Surrogate-model predictions

| Formula | Functional | Remark | Interfacial work of separation [J/m2] |
|---|---|---|---|
| Zr (0001)/CsPbCl3 (100) interface | ML-predicted r²SCAN+rVV10 | this method failed a lab check: work of separation | 1.98 |